Estimates, from a fitted model

# ML-estimated heat of formation [eV/atom]; ML-estimated linear thermal expansion coefficient [10⁻⁶/K]; ML-estimated melting point [K]
PAu (C2/m, #12) -0.08 11.5 981
MoWO₆ -2.06 10.1 1352
Ca₃K₄H₁₀ -0.45 23.2 983
rhenium tetrabromide -0.47 29.1 582
Mg₀.₉₁Fe₀.₀₉O -2.94 11.4 2321
AsSb2 -0.03 12.7 859
CdS₃C -0.28 15.6 863
IrRb₂S₃ -0.91 23.7 1113
Cs₂AgCeCl₆ (Fm3̄m, #225) -2.21 23.0 990
In₄GeNiO₉ -1.84 9.2 1904
Si₄Ag₁₅ 0.05 19.6 975
potassium hexafluorostannate(IV) -2.98 28.7 979
I-42m Ag2SnPdS4 -0.34 7.1 979
Au₇Ru₃ 0.22 11.9 1412
Li2CS3 -0.74 27.0 690
Cs₂TiMo₃O₁₂ -2.32 16.4 1200
H₃AsO₄ -1.19 24.4 478
BiS₀.₅₇O₀.₄₃I -0.65 21.5 800
Gd₀.₄Eu₀.₆CoO₂.₉₆₈ -2.49 9.1 1844
LaO₂ -3.27 13.3 2513
Y₂MgPdO₆ (P2₁/c, #14) -2.81 9.6 2028
In₃N₈ 0.45 16.6 856
SClBr -0.21 33.8 303
RbNb₃(SeO₆)₂ -2.15 13.0 1198
Rb3Pb7Br15Cl2 -1.24 36.1 712
MgHgO₂ -1.74 11.6 1520
RbTe₂ -0.64 30.4 800
ZrAl₀.₇₂Zn₂.₂₈ -0.45 13.8 1405
GaO -1.99 7.7 1619
GaAlS₃ -1.20 9.2 1292
Tm₃VO₇ -3.53 9.0 2019
NbAl₁.₈Cu₀.₂ -0.41 10.3 1747